Values estimated by a neural network for real and hypothetical materials.

At the ML-r2SCAN+rVV10 with HSE06 band edges level, Rh(001) on Sc2O3(110) shows an n-type Schottky barrier height of 2.64 eV.

At the ML-r2SCAN+rVV10 with HSE06 band edges level, Bi(0001) on Na2O(111) (antifluorite structure) shows an n-type Schottky barrier height of 2.54 eV.

At the ML-r2SCAN+rVV10 with HSE06 band edges level, Pt3Sn(111) on BaSO4(001) shows an n-type Schottky barrier height of 4.65 eV.

At the ML-r2SCAN+rVV10 with HSE06 band edges level, Ir(001) on BeO(10−10) shows an n-type Schottky barrier height of 5.86 eV.

According to ML-r2SCAN+rVV10 with HSE06 band edges, Mo(110) on CaF2(110) (fluorite structure) has an n-type Schottky barrier height of 3.45 eV.

According to ML-r2SCAN+rVV10 with HSE06 band edges, Fe(110) on CuAlO2(01−12) has an n-type Schottky barrier height of 1.74 eV.

At the ML-r2SCAN+rVV10 with HSE06 band edges level, Fe(110) on LaGaO3(120) shows an n-type Schottky barrier height of 2.10 eV.

According to ML-r2SCAN+rVV10 with HSE06 band edges, Ti(0001) on ZnWO4(010) (wolframite structure) has an n-type Schottky barrier height of 0.49 eV.

At the ML-r2SCAN+rVV10 with HSE06 band edges level, Ru(0001) on Al2SiO5(101) shows an n-type Schottky barrier height of 2.93 eV.

At the ML-r2SCAN+rVV10 with HSE06 band edges level, Mg(0001) on TiO2(001) (brookite structure) shows an n-type Schottky barrier height of 0.22 eV.

At the ML-r2SCAN+rVV10 with HSE06 band edges level, Cd(0001) on rutile-structured SiO2(110) shows an n-type Schottky barrier height of 2.51 eV.

According to ML-r2SCAN+rVV10 with HSE06 band edges, Sn(100) on KBr(001) (rock salt structure) has an n-type Schottky barrier height of 2.71 eV.

According to ML-r2SCAN+rVV10 with HSE06 band edges, Rh(001) on corundum-structured In2O3(0001) has an n-type Schottky barrier height of -0.16 eV.

At the ML-r2SCAN+rVV10 with HSE06 band edges level, CuAu(101) on Ti-terminated CaTiO3(010) shows an n-type Schottky barrier height of 0.59 eV.

According to ML-r2SCAN+rVV10 with HSE06 band edges, Os(0001) on BaO(001) has an n-type Schottky barrier height of 1.96 eV.

At the ML-r2SCAN+rVV10 with HSE06 band edges level, Re(0001) on ZnTiO3(0001) shows an n-type Schottky barrier height of 1.64 eV.